Estimates, from a fitted model

Each compound, then its ML-estimated bulk modulus B [GPa]
Hg₂Cd | 39.9
Mo5N7 | 308
Cu3Pd0.0192Co0.0008N | 115
Tm3Bi5O12 | 79
La₀.₉₈Fe₀.₂₉In₀.₇₁O₃ | 165
YFe₃B | 138
Ba₂FeSbO₆ | 159
I4₁/a Mg₅Si₄ | 59
Ba₀.₉₂Sn₃.₅₂Sb₈.₄₈Ni₄ | 78
boron oxyfluoride | 15.9
boron monoselenide | 41.0
ScCo6Ni3F21 | 98
Cmcm AgSb₂ | 59
Ba₂CaFe₂ZnF₁₄ | 60
Fe₀.₇₆₂Mg₀.₁₅₀₅Mn₀.₀₆₄₅O | 157
Nb₂Pb₄O₉ | 41.5